## Fr2KGa3F12 (R-3m)
ML-DFT (r2SCAN) results
electron effective mass: 0.50 m_e